Machine-learning estimates for known or invented materials.

According to ML-r2SCAN meta-GGA, tetragonal CaHg$_2$AlS$_4$ (I$\bar{4}$, tetragonal) (absolute temperature 300 K) has a coherences' conductivity κ$_C$ as a percentage of total lattice thermal conductivity of 30.5.
At the ML-r2SCAN meta-GGA level, Cs14RbBe7Ga3F36 (P-1) (at 300 K) shows a coherences' conductivity κ$_C$ as a percentage of total lattice thermal conductivity of 48.9.